Estimates, from a fitted model

Columns: ML-estimated surface electron affinity [electronvolts]; ML-estimated E_g [eV]
rubidium tin chloride (RbSnCl3) is 2.70 3.45
CsPdCl3 is 4.01 2.19
lithium vanadium zinc nitride (Li21V3Zn3N14) is 1.51 2.57
barium mercury telluride (Ba0.92Hg0.08Te) is 2.41 2.69
H8C2S2I3Br0.98N4Cl0.02 is 3.09 2.91
K2Sn1.8Si0.2O3 is 2.14 2.38
rubidium arsenide (RbAs3) is 2.63 1.44
barium sodium antimonide (BaNa4Sb2) is 1.88 1.16
Ir2Se3 is 4.65 0.88
BrCl3 is 4.27 2.70
rubidium potassium phosphide (RbK2P) is 1.14 1.12
cesium cadmium oxide (Cs6CdO4) is 0.70 2.19
GeH6NCCl3 is 2.88 4.28
Zn1.4Sn0.6N2 is 4.31 1.42
Rb2Nd2Sb2Se9 is 3.20 1.46
BiH5CBr3N2 is 3.73 2.28